Surrogate-model predictions

La replacing a Sr atom beside B on the Ti site in tetragonal SrTiO3 in I4/mcm was studied in ML-estimated HSE06, where its energy gain upon B_Ti(-1) + La_Sr(+1) → B_Ti–La_Sr(0) equals -0.02 eV.

Within ML-estimated HSE06, the Co_i-Li_i complex in monoclinic HfO2 in P21/c is found to have a neutral-state association energy of 0.87 eV.

Beryllium at a hafnium site next to germanium in place of one hafnium atom in HfZrO4 in Pc (an ordered alloy) was studied in estimated HSE06 (remark: shallow levels aren't counted), where its transition level above valence band (-2/-4) equals 4.44 eV.

In on C's site next to interstitial F in diamond (C) was studied in ML-predicted HSE06 (remark: shallow levels aren't counted), where its ε(+1/0) measured down from the conduction band edge equals 5.21 eV.

The Ga-on-Ge substitution adjacent to the Li interstitial in rutile GeO2 was studied in surrogate HSE06, where its energy released by the reaction Ga_Ge(-1) + Li_i(+1) → Ga_Ge–Li_i(0) equals 0.53 eV.

A nearest-neighbor pair of N at an O site and Ge at a Sn site in rutile SnO2 was studied in ML-estimated HSE06, where its pair binding energy at total charge +3 equals 1.08 eV.

Within ML-r2SCAN, the Mn interstitial with charge 0 in SiC (4H) is found to have a migration barrier of 2.2 eV.

Within surrogate HSE06, mobile interstitial O carrying total charge -2 in zinc-blende GaP is found to have a migration barrier of 1.78 eV.

An extra F atom between lattice sites and one Ga atom in place of a host O atom side by side in ceria (CeO2) in Fm-3m was studied in ML-estimated HSE06 (remark: shallow levels aren't counted), where its position of the 0/-1 level above the VBM equals 2.65 eV.

Within ML-HSE06, Ca on Mg's site next to Y on Mg's site in rock-salt MgO is found to have a binding energy of the neutral pair of 0.09 eV.

Within estimated HSE06, the nearest-neighbour configuration of Zr at a site normally held by Mo and Sr occupying one Mo site in bulk 2H-MoS2 is found to have a stabilization energy of the pair in Sr_Mo(0) + Zr_Mo(-2) + 2 h⁺ → Sr_Mo–Zr_Mo(0) of 1.08 eV.

Within surrogate HSE06, Re on Be's site next to Zn on Be's site in wurtzite BeO (remark: shallow levels aren't counted) is found to have a 0/-1 level, VBM-referenced of 7.14 eV.

A complex of a Ba atom occupying a Zr site and a C_O substitution in monoclinic ZrO2 in P21/c was studied in ML-HSE06, where its pair binding energy (Ba_Zr(0) + C_O(+6) → Ba_Zr–C_O(+6)) equals 1.64 eV.

Within ML-HSE06, Ca substituting for La directly beside Ca at a site normally held by La in A-type La2O3 is found to have a binding energy of the neutral pair of 0.62 eV.

Mo migration by the interstitial mechanism in Ge in Fd-3m (diamond-cubic, charge +2) was studied in surrogate r2SCAN, where its rate-limiting migration barrier equals 1 eV.

The +1 state of Li_B with a neighbouring V_B in BAs (zinc-blende) was studied in estimated HSE06, where its migration enthalpy equals 3.03 eV.

Within ML-HSE06, Si on O's site next to Ti on Ga's site in β-Ga2O3 is found to have a binding energy (Fermi level at mid-gap) of -0.69 eV.

Within ML-estimated HSE06, O on N's site next to interstitial Cr in wurtzite AlN in P63mc (remark: shallow levels aren't counted) is found to have a transition level above valence band (+3/+2) of 1.07 eV.

Within ML-estimated HSE06, the nearest-neighbour configuration of the Mo_Zn substitutional defect and C occupying one Zn site in wurtzite ZnO is found to have a E_B (neutral) of 0.75 eV.

Nb migration by the vacancy mechanism in Y2O3 in Ia-3 (bixbyite, on Y's site, paired with a vacancy of Y, charge -3) was studied in estimated r2SCAN, where its kinetic barrier to long-range diffusion equals 2.75 eV.

Hf on Ga's site next to interstitial vanadium (V, which isn't a vacancy) in wurtzite GaN in P63mc was studied in ML-estimated HSE (remark: shallow levels aren't counted), where its transition level above valence band (+3/+2) equals 1.53 eV.

Within surrogate HSE06, a nearest-neighbor pair of zirconium on the aluminum site and phosphorus substituting for oxygen in sapphire (Al2O3) (remark: shallow levels aren't counted) is found to have a +3/+2 level, VBM-referenced of 1.56 eV.

Within ML-predicted HSE06, a nearest-neighbor pair of a Cu interstitial and Sc substituting for Si in α-quartz SiO2 is found to have a charge-conserving binding energy for Sc_Si(0) + Cu_i(+1) → Sc_Si–Cu_i(+1) of 2.65 eV.

One Fe atom in place of a host Al atom with one Cu atom in place of a host Al atom as its nearest neighbour in rhombohedral LaAlO3 in R-3c was studied in surrogate HSE06, where its stabilization energy of the pair in Cu_Al(-2) + Fe_Al(0) → Cu_Al–Fe_Al(-2) equals 0.13 eV.

Vanadium at a substitutional site adjacent to interstitial H in diamond cubic silicon in Fd-3m, no. 227 was studied in ML-predicted HSE06 (remark: shallow levels aren't counted), where its transition level ε(+1/0) measured down from the CBM equals 1.05 eV.

Al on the W sublattice in the first coordination shell of Al substituting for W in bulk 2H-WS2 was studied in ML-estimated HSE06 (remark: shallow levels aren't counted), where its transition level below conduction band (-2/-3) equals 0.59 eV.

Y on Ti's site next to interstitial Co in rutile TiO2 was studied in ML-predicted HSE06 (remark: shallow levels aren't counted), where its distance of the +3/+2 level below the conduction band equals 3.08 eV.

W on interstitial sites in charge state 0 in In0.5Ga0.5As, with In and Ga in alternate (001) planes (the real alloy is mostly random) was studied in ML-predicted r2SCAN, where its hopping barrier for long-range diffusion equals 0.75 eV.

Substitutional Mo on the In site immediately neighbouring Be occupying one In site in bixbyite In2O3 in Ia-3 was studied in estimated HSE06, where its binding energy for Be_In(-1) + Mo_In(+2) → Be_In–Mo_In(+1) equals 1.04 eV.

A Sb vacancy beside Mo on the Ga site in zinc-blende GaSb was studied in ML-predicted HSE06, where its binding energy (positive if they attract) (Mo_Ga(-1) + v_Sb(-1) → Mo_Ga–v_Sb(-2)) equals 0.95 eV.

Within ML-estimated HSE06, Be on In's site next to Mn on In's site in zinc-blende InP in F-43m is found to have a complex binding energy, Be_In(-1) + Mn_In(+1) → Be_In–Mn_In(0) of 0.3 eV.

Within surrogate HSE06, the 1NN complex of a single Ge atom replacing Ga with In occupying one Ga site in zinc-blende GaAs in F-43m is found to have a binding energy (positive if they attract) (Ge_Ga(+1) + In_Ga(0) → Ge_Ga–In_Ga(+1)) of 0 eV.